# Output of a DFT surrogate for materials that may not exist (not simulated directly)

ML-r2SCAN meta-GGA gives Nb5Rh6Ga (Immm) a predicted bandgap energy of 0.00 eV.
ML-r2SCAN with HSE06's shift gives amorphous Hf42Ge35S23 (at.%) (remark: a learned potential made the glass; this method failed a lab check) a predicted band gap energy by the Tauc method of 2.22 eV.
ML-r2SCAN+U and HSE06 predicts that Ba7Mn4O13 (P21/c) has a high-frequency relative permittivity of 4.25.
ML-r2SCAN+rVV10 predicts that amorphous ZnO–In2O3–SiO2 (67 mol% ZnO, 13.6 mol% In2O3, 19.3 mol% SiO2) (remark: a learned potential made the glass) has a Young's modulus of elasticity of 92 GPa.
ML-r2SCAN+U+rVV10 predicts that monoclinic Br5IPTa (Cm, No. 8) has an effective mass (holes) of 3.6 m_0.
ML-HSE06 hybrid DFT predicts that hexagonal indium thallium oxide InTlO3 (P63/mmc, No. 194) has a high-frequency relative permittivity of 4.74.
ML-r2SCAN meta-GGA predicts that Ag alloyed with Sn (T = 750 K) has a ΔG_seg (bulk → GB) of -0.13 eV.
ML-r2SCAN meta-GGA predicts that trigonal titanium tantalum carbide Ti2TaC3 (P-3m1, No. 164) has an elastic shear modulus of 220 GPa.